Machine-learning estimates, not calculations

{"formula": "Pm-3m YZn(100) on I4/mcm Ir3Si(001)", "xc": "ML-r²SCAN+rVV10", "work of separation [J m⁻²]": 5.34}
{"formula": "Fm-3m Cs2TeBr6(111) on I-42d CuPN2(100)", "xc": "ML-r²SCAN+rVV10", "work of separation [J m⁻²]": 0.49}